Properties predicted by machine learning (not simulated directly):

ML-r2SCAN meta-GGA run on FeIr₄ZnGa₂ in P4/mmm, tetragonal finished: root-mean-square Fermi velocity = 8.5 ×10⁵ m/s
ML-r2SCAN meta-GGA run on La2Rh4GaGe3 in P-4m2 finished: root-mean-square Fermi velocity = 3.92 ×10⁵ m/s
ML-r2SCAN meta-GGA run on Sr7NiSn7P14Pd10 in R3m finished: root-mean-square Fermi velocity = 3.92 ×10⁵ m/s
ML-r2SCAN meta-GGA run on Nb₂CuC MAX phase finished: root-mean-square Fermi velocity = 4.08 ×10⁵ m/s
ML-r2SCAN meta-GGA run on TaNbB in Cmcm finished: root-mean-square Fermi velocity = 5.65 ×10⁵ m/s
ML-r2SCAN meta-GGA run on SrMgPdGa₂ in Imm2, orthorhombic finished: root-mean-square Fermi velocity = 6.70 ×10⁵ m/s
ML-r2SCAN+rVV10 run on In12SiGe3Ir2 in P4/mmm finished: root-mean-square Fermi velocity = 7.04 ×10⁵ m/s
ML-r2SCAN meta-GGA run on Cr₃VO in C2, monoclinic finished: root-mean-square Fermi velocity = 1.66 ×10⁵ m/s